formula & system & theory & solution enthalpy referenced to the pure solute element [eV] \\
\hline
omega-phase Ti & dilute-limit Ge incorporation & ML-r2SCAN & -1.34 \\